According to ML-r2SCAN+rVV10, K3In4Bi4 (space group C2/m) has an average volume per atom of 35.3 A^3/atom.
According to ML-r2SCAN+U, Cu2ZnCrO5 (space group Pna21) has an energy of the lowest non-ferromagnetic order relative to the ferromagnetic state of -9 meV per magnetic atom.
At the ML-r2SCAN+rVV10 level, BiOI (space group P4/nmm) (T = 300 K) shows a median τph (heat carriers) of 9.7 ps.
At the ML-r2SCAN meta-GGA level, PdAg2Sb8 (space group P-1) shows a product of resistivity and electron mean free path along the least favourable axis of 25.7 ×10⁻¹⁶ Ω m².